Machine-learning estimates, not calculations

* I-43d Y2C3(110) with an Im-3m Li(100) overlayer: ML-predicted r2SCAN+rVV10 work of separation W_sep 1.62 J m⁻²
* I4_1/amd ZrSiO4(100) with a Fd-3m C(111) overlayer: ML-predicted r2SCAN+rVV10 work of separation W_sep 1.73 J m⁻²
* Fddd TiSi2(111) with a Fm-3m ZrN(100) overlayer: ML-predicted r2SCAN+rVV10 work of separation W_sep 1.75 J m⁻²
* Fm-3m ThN(111) on P42/mnm TaO2(100): ML-predicted r2SCAN+rVV10 work of separation W_sep 2.59 J m⁻²
* Fm-3m LaSb(100) with a P6_3/mmc Ti2InN(10-10) overlayer: ML-predicted r2SCAN+rVV10 work of separation W_sep 1.08 J m⁻²
* Pm-3m BaMoO3(111) with a Fm-3m YH2(111) overlayer: ML-predicted r2SCAN+rVV10 work of separation W_sep 1.62 J m⁻²
* P6_3/mmc TaS2(0001) with a Fm-3m Fe3Al(100) overlayer: ML-predicted r2SCAN+rVV10 work of separation W_sep 2.56 J m⁻²
* Fm-3m Ac(111) with an Im-3m Mo(110) overlayer: ML-predicted r2SCAN+rVV10 work of separation W_sep 2.85 J m⁻²
* I41/amd YSi2(103) on R3m InGaZnO4(11-20): ML-predicted r2SCAN+rVV10 (remark: this method failed a lab check: work of separation) work of separation W_sep 1.46 J m⁻²
* Pm-3m FeCo(110) with an I4/m Nb5Se4(100) overlayer: ML-predicted r2SCAN+rVV10 work of separation W_sep 1.83 J m⁻²
* P2_1/c Ag2SiS3(001) with a R-3m PdCoO2(01-12) overlayer: ML-predicted r2SCAN+rVV10 (remark: this method failed a lab check: work of separation) work of separation W_sep 0.64 J m⁻²
* C2/m NbSb2(10-1) with a Pm-3m NbIr3(111) overlayer: ML-predicted r2SCAN+rVV10 work of separation W_sep 2.53 J m⁻²
* Fm-3m Co(110) on R3m MoS2(0001): ML-predicted r2SCAN+rVV10 (remark: this method failed a lab check: work of separation) work of separation W_sep 1.26 J m⁻²
* P6_3mc CdSe(11-20) with a P2_1/m NbSe3(10-1) overlayer: ML-predicted r2SCAN+rVV10 (remark: this method failed a lab check: work of separation) work of separation W_sep 0.27 J m⁻²
* Pm-3m SmRh(100) with a Fm-3m Pd(100) overlayer: ML-predicted r2SCAN+rVV10 work of separation W_sep 4.09 J m⁻²
* Fm-3m ThP(100) with a Pm-3m CoAl(110) overlayer: ML-predicted r2SCAN+rVV10 work of separation W_sep 2.29 J m⁻²
* I-4m2 KGa3(112) with a Fm-3m TiN(100) overlayer: ML-predicted r2SCAN+rVV10 (remark: this method failed a lab check: work of separation) work of separation W_sep 0.96 J m⁻²
* Fm-3m TiC(100) with an I4_1/amd Mo2N(001) overlayer: ML-predicted r2SCAN+rVV10 work of separation W_sep 4.8 J m⁻²
* interface between Ce(111) and LaScO3(100): ML-predicted r2SCAN+rVV10 (remark: this method failed a lab check: a work of adhesion's change between two substrates) work of separation W_sep 1.72 J m⁻²
* interface between Sc(0001) and B-ended MgB2(10−14): ML-predicted r2SCAN+rVV10 (remark: this method has passed no lab check, and failed one on pairs that react) work of separation W_sep 2.92 J m⁻²
* Fm-3m Fe3Si(100) with a Fd-3m YPt2(100) overlayer: ML-predicted r2SCAN+rVV10 work of separation W_sep 4.1 J m⁻²
* P4/mmm TiAlN2(001) [rock salt (100)] on P63/mmc WB2(10-12): ML-predicted r2SCAN+rVV10 work of separation W_sep 3.48 J m⁻²
* P6/mmm YCo5(0001) with a Fd-3m MgCu2(111) overlayer: ML-predicted r2SCAN+rVV10 work of separation W_sep 3.93 J m⁻²
* Fm-3m MgO(100) on I4/mmm Sr4As2O(001): ML-predicted r2SCAN+rVV10 work of separation W_sep 0.56 J m⁻²